These calculated values have been blurred a little, so none is exact

approximate r²SCAN predicts that Ru migration by the vacancy mechanism in TaC (Fm-3m) (rock-salt, on Ta's site, paired with a vacancy of Ta) (remark: The lowest form has the vacancy as far from the guest as the definition allows, so they may repel, and be kept together only by the definition) has a migration barrier (in all three dimensions) of 4.82 eV.
approximate r²SCAN predicts that migration of the Sn interstitial in bixbyite yttrium(III) oxide (Ia-3) (q = +4) has a migration barrier (in all three dimensions) of 1.4 eV.
approximate r²SCAN gives migration of the Hf interstitial in rock-salt magnesia (Fm-3m) (q = +2, unpaired electrons: 2) (remark: If the spin changes on the way, to 0 unpaired electrons, the barrier in r2SCAN could be as low as 0.82 eV; If the spin changes on the way, to 0 unpaired electrons, the barrier in HSE06 could be as low as 0.78 eV) a migration barrier (in all three dimensions) of 1.62 eV.
approximate r²SCAN gives migration of the Sn interstitial in zinc-blende ZnS (F-43m) (q = 0) (remark: The lowest form's or the saddle's largest moves, in the smaller cell and then in HSE06, add up to over 0.8 Å, so HSE06's value is less sure) a migration barrier (in all three dimensions) of 0.55 eV.
approximate r²SCAN gives migration of the Mo interstitial in α-quartz germanium oxide (P3121) (q = +2, unpaired electrons: 2) a migration barrier (along [0 0 1]) of 0.87 eV.
approximate r²SCAN gives migration of the Ni interstitial in rhombohedral lithium tantalate (R3c) (q = 0) a migration barrier (within the (0 0 1) plane) of 0.88 eV.
approximate r²SCAN predicts that migration of the C interstitial in zinc-blende gallium(III) phosphide (F-43m) (q = 0) has a migration barrier (in all three dimensions) of 0.89 eV.
approximate r²SCAN predicts that migration of the Co interstitial in hexagonal boron nitride (P63/mmc) (q = +1, unpaired electrons: 2) has a migration barrier (within the (0 0 1) plane) of 0.48 eV.
approximate r²SCAN predicts that migration of the Co_Ta–V_Ta pair in WC-type tantalum mononitride (P-6m2) has a migration barrier (within the (0 0 1) plane) of 2.92 eV.
approximate r²SCAN gives migration of the La interstitial in zircon-type hafnium orthosilicate (I41/amd) (q = +3) a migration barrier (along [0 0 1]) of 1.61 eV.
approximate r²SCAN predicts that migration of the Ga_Sc–V_Sc pair in bixbyite scandium(III) oxide (Ia-3) (q = -3) has a migration barrier (in all three dimensions) of 1.96 eV.
approximate HSE gives Hf migration by the interstitial mechanism in SrTiO3 (I4/mcm) (tetragonal, charge +3, unpaired electrons: 1) a migration barrier (in all three dimensions) of 3.04 eV.
approximate r²SCAN predicts that migration of the B interstitial in ordered zinc-blende SiGe (F-43m) (q = -1) has a migration barrier (in all three dimensions) of 0.83 eV.
approximate HSE predicts that Cu migration by the interstitial mechanism in Ga2O3 (C2/m) (β-phase, charge +2, unpaired electrons: 1) has a migration barrier (along [0 1 0]) of 0.51 eV.
approximate r²SCAN gives Sb migration by the vacancy mechanism in SiC (P63mc) (4H, on Si's site, paired with a vacancy of Si, charge -2, unpaired electrons: 1) a migration barrier (at least along [1 2 0]) of 2.85 eV.
approximate r²SCAN predicts that migration of the H interstitial in monoclinic zirconium oxide (P21/c) (q = +1) has a migration barrier (within the (1 0 0) plane) of 0.21 eV.
approximate r²SCAN predicts that migration of the O interstitial in fcc nickel (Fm-3m) has a migration barrier (in all three dimensions) of 0.81 eV.
approximate r²SCAN gives migration of the Fe interstitial in orthorhombic disilicon dinitride oxide (Cmc21) (q = 0, unpaired electrons: 2) a migration barrier (along [0 0 1]) of 1.03 eV.
approximate r²SCAN predicts that migration of the Fe interstitial in polar orthorhombic hafnium dioxide (Pca21) (q = 0, unpaired electrons: 2) has a migration barrier (along [0 0 1]) of 2.01 eV.
approximate HSE gives migration of the Ag interstitial in β-silicon nitride (P63/m) (q = +1) a migration barrier (along [0 0 1]) of 0.66 eV.
approximate HSE gives vanadium migration by the interstitial mechanism in In2O3 (Ia-3) (bixbyite, charge +5) a migration barrier (in all three dimensions) of 1.62 eV.
approximate r²SCAN gives migration of the Sn interstitial in wurtzite zinc(II) oxide (P63mc) (q = +4) (remark: r2SCAN's barrier changed by +0.32 eV from the smaller supercell to the larger, so it may not be converged in the cell's size; In r2SCAN another form that isn't compact lies up to 0.3 eV below the one that the barrier counts from) a migration barrier (within the (0 0 1) plane) of 1.25 eV.
approximate HSE gives migration of the Be_Ga–V_Ga pair in wurtzite gallium(III) nitride (P63mc) (q = -4) (remark: The guest and the vacancy have formal charges of one sign, so they may repel, and be kept together only by the definition) a migration barrier (within the (0 0 1) plane) of 2.53 eV.
approximate HSE gives migration of the Cu interstitial in anatase titania (I41/amd) (q = +1) a migration barrier (in all three dimensions) of 0.39 eV.
approximate HSE predicts that O migration by the vacancy mechanism in CaF2 (Fm-3m) (fluorite-type, on F's site, paired with a vacancy of F, charge 0) has a migration barrier (in all three dimensions) of 1.22 eV.
approximate HSE gives migration of the H interstitial in zinc-blende gallium(III) arsenide (F-43m) (q = +1) a migration barrier (in all three dimensions) of 0.76 eV.
approximate HSE gives migration of the S interstitial in rhombohedral yttrium oxyfluoride (R-3m) (q = +2) (remark: In r2SCAN a form with the displaced host atom further from the guest, or the host further rearranged, lies up to 0.6 eV below the lowest compact form; In r2SCAN the search met a form with two or more host atoms on other elements' sites, 2.3 eV under the path's top) a migration barrier (within the (0 0 1) plane) of 1.34 eV.
approximate r²SCAN predicts that migration of the Ni_Be–V_Be pair in wurtzite beryllia (P63mc) (q = -2, unpaired electrons: 2) has a migration barrier (within the (0 0 1) plane) of 1.67 eV.
approximate r²SCAN predicts that migration of the In interstitial in tetragonal stannous oxide (P4/nmm) (q = +1) has a migration barrier (within the (0 0 1) plane) of 0.61 eV.
approximate r²SCAN gives migration of the H interstitial in diamond-cubic carbon (Fd-3m) (q = +1) a migration barrier (in all three dimensions) of 0.02 eV.
approximate r²SCAN predicts that migration of the Br interstitial in orthorhombic yttrium trifluoride (Pnma) (q = -1) has a migration barrier (within the (1 0 0) plane) of 0.83 eV.